Al₃Cu₂Os₁₀ in C222₁, #20 | ML-DFT (r2SCAN) | permittivity at 633 nm (ε1) -0.2
TbNi2P2 in I4/mmm | ML-DFT (r2SCAN) | elastic constant (C44) 115.5 GPa
Cu2Si in Cm | ML-DFT (r2SCAN) | formation energy with spin-orbit coupling 0.02 eV/atom
C₁₂H₈Cl₆O₂ in P1̄, #2 | ML-r²SCAN0 | predicted least direct gap 5.88 eV